Wherever a method is named below, the value is a machine-learned estimate of what it would give, not a calculation or measurement. Some random noise has been added.

For a system consisting of a single Sn atom replacing Si located at the silicon (100)/hafnium titanate boundary (remark: an idealized interface; a learned potential made the glass), the ML-DFT-r2SCAN interfacial segregation energy is -0.1 eV.
This section concerns the defect in diamond-cubic Ge (Fd-3m) made by adding an interstitial Ag atom to a vacancy with two Mg on neighbouring lattice sites (remark: all defects neutral), whose incremental interstitial binding energy in ML-DFT-HSE06 is 2.6 eV.
Turning to a nearest-neighbor N_{Ge}–O_{i} pair in germanium, the ML-DFT-HSE06 Eb for neutral defects (energy cost of separating the pair) amounts to about 1.0 eV.
Within ML-DFT-HSE06, the binding energy of the complex for neutral defects (energy released on pairing) for a Li–C defect pair (Li_Si–C_i) in Si comes to about 3.7 eV.
[ML-r2SCAN+rVV10] The work of separation (relaxed, with the impurity staying on whichever surface gives the lower energy) for pentatitanium trisilicide (10-10) covered first with F at 1/3 monolayer coverage and then with vanadium (110) (remark: this method has passed no lab check, and failed one on pairs that react) is about 2.78 J/m².
For reference, the ML-DFT-HSE06 binding energy (neutral defects, positive if bound) for the La_Si-Pd_Si complex in diamond cubic Si is 2.5 eV.
In ML-DFT-HSE06, the complex binding energy (positive if bound) for neutral defects associated with a defect pair of a substitutional F impurity at the Ge site and an Al interstitial defect in zinc-blende Si0.5Ge0.5 (modeled as an ordered alloy) is 4.1 eV.
We report the ML-DFT-HSE06 pair binding energy (neutral defects, energy cost of separating the pair) for P on Hf's site next to interstitial Sc in HfO2 (Pca21) as 3.93 eV.
At the ML-DFT-r2SCAN level, the segregation energy per atom (most stable interface position minus a position inside the semiconductor) for interstitial Au at the silicon (110) face beneath a layer of iridium monosilicide (remark: an idealized interface) is -2.2 eV.
The ML-DFT-HSE06 association energy for neutral pair from neutral constituents (positive means attraction) for N(S)–Ca(Zn) in cubic ZnS is 1.45 eV.
Method: ML-DFT-r2SCAN; property: best-site segregation energy; structure: an interstitial B atom at the interface that silicon (111) forms with platinum monogermanide (remark: an idealized interface); value: -2.3 eV.
For the Eb for neutral defects (energy released on pairing) for the complex formed by an Au substitutional on Cu and interstitial Co in cuprite Cu2O, the ML-DFT-HSE06 value is 0.62 eV.
ML-DFT-r2SCAN predicts the bulk-to-interface transfer energy (dopant energy at the best interface site minus that in the semiconductor) for N at a site normally held by Si at the zinc (hcp)/silicon (110) interface (remark: an idealized interface) to be -2.2 eV.
The predicted binding energy (positive if they attract) (between neutral defects) for a Bi_Si-W_Si pair in diamond cubic silicon, using ML-DFT-HSE06, is 1.72 eV.
